| Formula | Functional | Remark | Schottky barrier Φ$_{n}$ [eV] |
|---|---|---|---|
| orthorhombic Cu$_{2}$SnTe$_{3}$(010)/cubic InAs(110) contact | ML-r2SCAN+rVV10 with HSE06 band edges | this method failed a lab check | -0.22 |
| hexagonal Zr(10$\bar{1}$0)/cubic Ge(111) contact | ML-r2SCAN+rVV10 with HSE06 band edges | this method failed a lab check | 0.48 |
| face-centered cubic Pt(110)/cubic GeTe(100) contact | ML-r2SCAN+rVV10 with HSE06 band edges | this method failed a lab check | 0.43 |
| P-6m2 ZrTe(10-10) on P-421m BaTe3(101) | ML-r2SCAN+rVV10 with HSE06 band edges | this method failed a lab check | 0.69 |